Estimates for ideal, clean interfaces

hexagonal lanthanum(0001)/cubic LaMg2(111) stack; estimated r2SCAN+rVV10; work of separation 1.96 J/m²
P42/mnm SnO2(100) on R-3m KLaO2(0001); estimated r2SCAN+rVV10; work of separation 0.58 J/m²
rhombohedral LiPb(01-12)/hexagonal tungsten carbide (10-10) stack; estimated r2SCAN+rVV10; work of separation 1.76 J/m²
rhombohedral LiPb(10-11)/tetragonal Zr3Te(100) stack; estimated r2SCAN+rVV10; work of separation 1.79 J/m²
I41/amd Zr9S2(001) on I41/amd WB(001); estimated r2SCAN+rVV10; work of separation 4.1 J/m²
L12 NbIr3(100)/rosiaite-type lead metaantimonate (10-12) stack; estimated r2SCAN+rVV10 (remark: this method failed a lab check: work of separation); work of separation 3.24 J/m²
tetragonal lanthanum oxychloride (001)/rhombohedral LiRhO2(10-14) stack; estimated r2SCAN+rVV10; work of separation 0.53 J/m²
tetragonal Hf3Si2(100)/orthorhombic ditungsten carbide (010) stack; estimated r2SCAN+rVV10; work of separation 4.7 J/m²